Task: estimate the ML-r2SCAN result for the (101) surface of double half-Heusler Ti₂Ni₂InSb (from the bulk band edges).
Answer: E_vac − E_VBM 4.39 eV

Q: What does ML-HSE06 give for a N interstitial (Nᵢ) in CaCN₂ in Pbca, #61 (remark: further charges may be stable)?
A: The (0/+1) defect level above the top of the valence band is 1.52 eV.

Q: What does ML-r2SCAN give for AgHg2AlTe4 in I-42m?
A: The low-frequency dielectric constant is 17.1.

Task: estimate the ML-r²SCAN+rVV10 with HSE06 band edges result for P4/mmm TiAl(110) on P21/c Ag2SiS3(001) (remark: this method failed a lab check).
Answer: n-type Schottky barrier 0.87 eV

Q: What does ML-r2SCAN give for Na₂WO₂F₄ in P1, #1?
A: The heat of formation is -2.82 eV per atom.

Q: What does ML-r²SCAN with HSE06 band edges give for a Sb interstitial (Sbᵢ) in BaIn₃Sb₅P₂ in P4bm, #100 (optimal growth conditions for forming the defect) (remark: further charges may be stable)?
A: The defect formation energy E^f for a mid-gap Fermi level is 1.52 eV.

Task: estimate the ML-HSE06 result for the (001) surface of Pb₂TiVO₆ (lead titanium vanadium oxide) in P4mm, #99 (from the bulk band edges).
Answer: E_vac − E_VBM 5.13 eV

Task: estimate the ML model of the study of a defect (r²SCAN+rVV10, against HSE06's band edges) result for Cs in an interstitial position (Csᵢ) in Cu₂ZnGeTe₃S in Cm, #8 (remark: further charges may be stable).
Answer: formation energy of the defect with the Fermi level at mid-gap, under growth conditions that favour it 3.42 eV

Task: estimate the ML-r²SCAN+U and HSE06 result for Ra2UF8 in C2/m.
Answer: high-frequency relative permittivity 2.41

Task: estimate the ML-r²SCAN+rVV10 result for amorphous Si66Al34 oxynitride with 20% N (remark: a learned potential made the glass).
Answer: formation energy E_f -2.58 eV per atom

Task: estimate the ML-r2SCAN result for WFe₅Si₂ (tungsten iron silicide) in I4/m, #87.
Answer: predicted energy gap 0.00 eV

Task: estimate the ML-PBEsol result for Ba₂IrPdZn₆ intermetallic in Fm3̄m, #225.
Answer: intrinsic resistivity at 300 K 39.7 μΩ cm